Approximate values: calculated results with some random noise added.

What does approximate r²SCAN give for the highest transition state energy for dopant hopping of vacancy-mediated Hf diffusion on the Al sublattice in corundum Al₂O₃ (q=-2)? about 2.31 eV.
Estimated minimum energy found with respect to the nearest pair for charge -1 and defect–defect distance 3.75 Å for a defect pair of a substitutional F impurity at the O site and a substitutional Mg impurity at the Zr site in monoclinic ZrO₂ (approximate r²SCAN): about 0.55 eV.
If approximate r²SCAN is used for Cl migration by the vacancy mechanism in SnO (P4/nmm, tetragonal, on O's site, paired with a vacancy of O, charge +3) (remark: The lowest form's or the saddle's largest moves, in the smaller cell and then in HSE06, add up to over 0.8 Å, so HSE06's value is less sure), the resulting (0 0 1) in-plane migration barrier is about 0.76 eV.
Evaluating the complex binding energy (Fermi level at the host's own trapped hole's level, positive means attraction) for a defect pair of a substitutional Nb impurity at the Hf site and interstitial F in m-HfO₂ (remark: Nb_Hf–F_i can rearrange into a lower defect; F_i(+1) can rearrange into a lower defect; F_i can rearrange into a lower defect) with approximate HSE06 gives -0.9 eV.
Approximate r²SCAN+rVV10 with HSE06 band edges predicts the valence band discontinuity ΔEv (positive if higher in the film) for PbS (100) grown on XeF₃ (111̄) to be 3.27 eV.
The approximate HSE06 with spin–orbit coupling valence band discontinuity ΔEv (positive if higher in the first layer) for ZnSe/ZnSe0.875Te0.125 on ZnSe(001) is about -0.3 eV.
Approximate HSE06 with spin–orbit coupling conduction band discontinuity ΔEc (positive if higher in the second layer) for the interface of MgTe with Hg₀.₅Mg₀.₅S₀.₂₅Te₀.₇₅, strained to CdTe (001): -1.2 eV.
For reference, the approximate r²SCAN upper-bound estimate of the three-dimensional migration energy barrier for interstitial Ar diffusion in monoclinic ZrO₂ (q=0) is about 2.58 eV.
Result for interstitial Mo diffusion in wurtzite BeO (q=+2, unpaired electrons: 2), approximate r²SCAN level, (0 0 1) in-plane migration barrier: about 1.83 eV.
Question: For a LaOBr/PdSe₂ van der Waals heterostructure, what is the conduction band discontinuity ΔEc (positive if higher in the top layer) in approximate r²SCAN+rVV10 with HSE06 band edges? Answer: 1.60 eV.
